Machine-learning estimates for known or invented materials:

At the ML-r²SCAN on a learned potential's paths level, Mg vacancy migration in MgB4 (magnesium tetraboride) in Pnma (ion charge: 2, path: the easiest) shows an Em of 0.54 eV.
At the ML-r²SCAN on a learned potential's paths level, C vacancy migration in La6Si2C in P21/c (path: the easiest) shows an Em of 1.83 eV.
According to ML-r²SCAN+U on a learned potential's paths, F migration by the interstitial mechanism in NiHfF6 in R-3 (charge: -1, path: the easiest) has an Em of 0.37 eV.
At the ML-r²SCAN on a learned potential's paths level, interstitial Ag diffusion in AgZn2GaSe4 in I-42m (ion charge: 1, path: the easiest) shows an Em of 0.17 eV.
At the ML-r²SCAN on a learned potential's paths level, interstitial In diffusion in Y5In3C4 in P4/mbm (path: the easiest) shows an Em of 0.47 eV.
According to ML-r²SCAN on a learned potential's paths, O vacancy migration in Y4Hf3O12 in P-1 (ion charge: -2, path: the easiest) has an Em of 0.83 eV.
According to ML-HSE06 on a learned potential's paths, K vacancy migration in K2TaNbO6 in P21/m (ion charge: 1, path: the easiest) has an Em of 1.07 eV.
According to ML-r²SCAN on a learned potential's paths, Se vacancy migration in BaRh2Se4 in Fd-3m (path: the easiest) has an Em of 0.89 eV.
At the ML-r²SCAN on a learned potential's paths level, Al vacancy migration in ordered Ga0.5Al0.5Bi in R3m (path: the easiest) shows an Em of 1.28 eV.
According to ML-r²SCAN on a learned potential's paths, N vacancy migration in Au3TiN4 in Pm-3m (path: the easiest) has an Em of 1.24 eV.
According to ML-r²SCAN on a learned potential's paths, O migration by the vacancy mechanism in GaCu5SiRu3O12 in P4/nbm (path: the easiest) has an Em of 1.20 eV.
At the ML-r²SCAN on a learned potential's paths level, Ca migration by the interstitial mechanism in Ca2Nb2TeS10 in Pbca (charge: 2, path: the easiest) shows an Em of 0.72 eV.
According to ML-HSE06 on a learned potential's paths, Pt vacancy migration in Pt (platinum) in R-3m (path: the easiest) has an Em of 1.17 eV.
According to ML-HSE06 on a learned potential's paths, Na vacancy migration in Na4SnTe4 in P-421c (ion charge: 2, path: the easiest) has an Em of 0.33 eV.
At the ML-HSE06 on a learned potential's paths level, interstitial Te diffusion in ordered ZnSe0.25Te0.75 in P-43m (path: the easiest) shows an Em of 0.30 eV.
At the ML-HSE06 on a learned potential's paths level, F vacancy migration in Na3ThF7 in Cm (ion charge: 2, path: the easiest) shows an Em of 0.14 eV.